formula  space group  system  method  remark  trap depth E$_c$ − E$_t$ (0/-1) [eV]
ErCuS$_2$  Pnma  antisite Er on the Cu sublattice  ML-HSE06  further charges may be stable; 4f levels left out  0.1
BaAgScS$_3$  P2$_1$/m  Ag vacancy  ML-r²SCAN+rVV10 with HSE06 band edges  further charges may be stable  1.7
Sc$_3$YS$_6$  Ia$\bar{3}$  substitutional Mn impurity at the Sc site  ML-r²SCAN with HSE06 band edges  further charges may be stable  1.5
Ag$_2$MgSiSSe$_3$  Cm  Se vacancy  ML-r²SCAN+rVV10 with HSE06 band edges  further charges may be stable  0.4
InGaAlAs$_3$  Imm2  substitutional Mg impurity at the In site  ML-r²SCAN+rVV10 with HSE06 band edges  further charges may be stable  1.3
kotoite (Mg$_3$(BO$_3$)$_2$)  -  substitutional Ga impurity at the B site  ML-HSE06  further charges may be stable  1.5
SrAl$_2$S$_4$  Fddd  substitutional N impurity at the S site  ML-r²SCAN with HSE06 band edges  further charges may be stable  3.4
Ca$_3$Al$_2$Hf$_3$O$_{12}$  Ia$\bar{3}$d  substitutional Au impurity at the O site  ML-r²SCAN with HSE06 band edges  further charges may be stable  2.3
Zn2WO4  P4322  Zn on W's site  ML-r²SCAN with HSE06 band edges  further charges may be stable  1.6
As$_2$S$_3$  P2$_1$/c  As vacancy  ML-HSE06  further charges may be stable  1.5
CoAs$_3$  Im$\bar{3}$  substitutional C impurity at the As site  ML-HSE06  further charges may be stable  0.6
Ge(TeO$_3$)$_2$  P2$_1$/c  substitutional P impurity at the Ge site  ML-r²SCAN with HSE06 band edges  further charges may be stable  1.1
Cd$_2$GeSiAs$_4$  I$\bar{4}$  As vacancy  ML-DD-RSH-CAM  further charges may be stable  0.5
ScInS$_3$  Cmc2$_1$  S interstitial  ML-HSE06  further charges may be stable  0.8
MgCdTe2  P3m1  F on Te's site  ML-HSE06  further charges may be stable  0.7
InAlTe$_3$  Cc  substitutional Mg impurity at the Al site  ML-HSE06  further charges may be stable  1.5
boron subarsenide (B$_6$As)  -  substitutional Sn impurity at the As site  ML-DD-RSH-CAM  further charges may be stable  2.4
Cu$_2$CdSiSe$_4$  Pmn2$_1$  substitutional P impurity at the Si site  ML-r²SCAN with HSE06 band edges  further charges may be stable  0.2
MgSnAsP  I2$_1$2$_1$2$_1$  As vacancy  ML-HSE06  further charges may be stable  0.8
Y$_2$TeO$_6$  Aem2  antisite Y on the Te sublattice  ML-HSE06  further charges may be stable  3.5
MgSeO$_3$  Pnma  substitutional Br impurity at the O site  ML-r²SCAN with HSE06 band edges  further charges may be stable  1.6
InP  P6$_3$mc  antisite In on the P sublattice  ML-HSE06  further charges may be stable  0.6
Cd2Ge2As3P  C2  As vacancy  ML-HSE06  further charges may be stable  0.5
Cu2MoO4  Fddd  F on O's site  ML-HSE06  further charges may be stable  0.6